# Surrogate-model predictions for known or invented materials (not simulated directly)

Within ML-r2SCAN+rVV10, a-(La₂O₃)₀.₄₄₂(HfO₂)₀.₂₄₈(Al₂O₃)₀.₁₀₉(ZrO₂)₀.₂₀₂ (remark: a learned potential made the glass) is found to have a tensile modulus of 98 GPa.

a-(ZnO)₀.₅₇(SiO₂)₀.₄₃ was studied in ML-r2SCAN+rVV10 (remark: a learned potential made the glass), where its tensile modulus equals 76 GPa.

Within ML-r2SCAN+rVV10, a-Si₀.₈Sr₀.₂O₀.₇₀₃N₀.₇₃₁ (remark: a learned potential made the glass) is found to have a tensile modulus of 120 GPa.

a-(Nb₂O₅)₀.₇₃(Ta₂O₅)₀.₂₇ was studied in ML-r2SCAN+rVV10 (remark: a learned potential made the glass), where its tensile modulus equals 70 GPa.

amorphous In25Sn8S67 was studied in ML-r2SCAN+rVV10 (remark: a learned potential made the glass), where its tensile modulus equals 35.9 GPa.

amorphous Si95Co5 oxynitride with 81% N was studied in ML-r2SCAN+rVV10 (remark: a learned potential made the glass), where its tensile modulus equals 226 GPa.

amorphous Fe62Pb22Si16 oxide was studied in ML-r2SCAN+rVV10 (remark: a learned potential made the glass), where its tensile modulus equals 60 GPa.

a-Ag₂₂Ge₂₀Te₃₈Se₂₀ (at.%) was studied in ML-r2SCAN+rVV10 (remark: a learned potential made the glass), where its tensile modulus equals 30.2 GPa.

a-Fe₃₆Ge₂₁S₄₃ (at.%) was studied in ML-r2SCAN+rVV10 (remark: a learned potential made the glass), where its tensile modulus equals 56 GPa.

amorphous C35Al42N23 at 2.604 g/cm³ was studied in ML-r2SCAN+rVV10 (remark: a learned potential made the glass), where its tensile modulus equals 237 GPa.

a-Zr₁₁As₈₉ (at.%, density 2.341 g/cm³) was studied in ML-r2SCAN+rVV10 (remark: a learned potential made the glass), where its tensile modulus equals 50.2 GPa.

Within ML-r2SCAN+rVV10, a-Zr₀.₇₃W₀.₂₇O₀.₉₀₈N₀.₉₀₈ (remark: a learned potential made the glass) is found to have a tensile modulus of 138 GPa.

Within ML-r2SCAN+rVV10, a-(TeO₂)₀.₈₅(SiO₂)₀.₁₅ (remark: a learned potential made the glass) is found to have a tensile modulus of 47.3 GPa.

a-Ge₁₇Sb₇Se₁₃S₆₃ (at.%) was studied in ML-r2SCAN+rVV10 (remark: a learned potential made the glass), where its tensile modulus equals 13.3 GPa.

Within ML-r2SCAN+rVV10, a-B₄₇N₃₂H₁₅Si₆ (density 1.953 g/cm³) (remark: a learned potential made the glass) is found to have a tensile modulus of 133 GPa.

amorphous W62Sr19Hf19 oxynitride with 46% N was studied in ML-r2SCAN+rVV10 (remark: a learned potential made the glass), where its tensile modulus equals 90 GPa.

Within ML-r2SCAN+rVV10, a-Hf₀.₆₇Y₀.₂₈La₀.₀₅O₁.₆₇₅N₀.₁₀₇ (remark: a learned potential made the glass) is found to have a tensile modulus of 134 GPa.

Within ML-r2SCAN+rVV10, a-Si₈₀O₁₂H₈ (at.%, density 1.825 g/cm³) (remark: a learned potential made the glass) is found to have a tensile modulus of 64 GPa.

Within ML-r2SCAN+rVV10, a-Si₀.₉₆Al₀.₀₄O₀.₆₀₉N₀.₉₁₄ (remark: a learned potential made the glass) is found to have a tensile modulus of 189 GPa.

Within ML-r²SCAN, amorphous Co66B26Ba8 (remark: a learned potential made the glass; the modulus is about 15% above a fully relaxed glass's) is found to have a tensile modulus of 118 GPa.

Within ML-r2SCAN+rVV10, Fe₈₀C₂₀ amorphous alloy (at.%, density 1.972 g/cm³) (remark: a learned potential made the glass) is found to have a tensile modulus of 174 GPa.

a-Ge₁₀Se₅₅S₃₅ (at.%) was studied in ML-r2SCAN+rVV10 (remark: a learned potential made the glass), where its tensile modulus equals 11.0 GPa.

Within ML-r2SCAN+rVV10, a-Fe₃₅W₁₃B₉O₄₃ (at.%, density 2.788 g/cm³) (remark: a learned potential made the glass) is found to have a tensile modulus of 190 GPa.

a-(Ta₂O₅)₀.₈₁₈(SnO₂)₀.₁₈₂ was studied in ML-r2SCAN+rVV10 (remark: a learned potential made the glass), where its tensile modulus equals 94 GPa.

Within ML-r2SCAN+rVV10, a-Ag₂₀Te₅₉Se₂₁ (at.%) (remark: a learned potential made the glass) is found to have a tensile modulus of 27.7 GPa.

Within ML-r2SCAN+rVV10, a-Zr₀.₉₂Al₀.₀₈O₀.₂₀₆N₁.₁₆₉ (remark: a learned potential made the glass) is found to have a tensile modulus of 159 GPa.

a-C₈₇H₁₃ (density 2.372 g/cm³) was studied in ML-r2SCAN+rVV10 (remark: a learned potential made the glass), where its tensile modulus equals 317 GPa.

amorphous Si82C7N6B5 at 2.429 g/cm³ was studied in ML-r2SCAN+rVV10 (remark: a learned potential made the glass), where its tensile modulus equals 134 GPa.

Within ML-r²SCAN, amorphous Fe45Co41B9Zr5 (remark: a learned potential made the glass; the modulus is about 15% above a fully relaxed glass's) is found to have a tensile modulus of 153 GPa.

amorphous La88Y12 oxide was studied in ML-r2SCAN+rVV10 (remark: a learned potential made the glass), where its tensile modulus equals 78 GPa.

a-(SiO₂)₀.₈₅₆(MgO)₀.₁₁₃(Nb₂O₅)₀.₀₃₁ was studied in ML-r2SCAN+rVV10 (remark: a learned potential made the glass), where its tensile modulus equals 67 GPa.

amorphous Fe66B12Ni12C10 was studied in ML-r²SCAN (remark: a learned potential made the glass; the modulus is about 15% above a fully relaxed glass's), where its tensile modulus equals 167 GPa.